Compound	Space group	System	Theory	Remark	Result
monoclinic Sn2Cd2Sr5Te9(101) surface	Pm, no. 6	-	ML-r2SCAN+rVV10	-	IP 4.61 eV
monoclinic Pd3RhSb8	P2/m, no. 10	-	ML-DFT-r2SCAN	-	intraband plasma energy at the r2SCAN level 3.74 eV
RbTmO2	R-3m	Fe on Tm's site	ML-DD-RSH-CAM	further charges may be stable; 4f levels left out	(-/0) thermodynamic transition level above the valence band edge 4.12 eV
W2Nb2Al3	I4/mmm	-	ML-r2SCAN, quasi-harmonic to first order	-	α_V/3 at 300 K (r2SCAN) 7.1 ×10⁻⁶ K⁻¹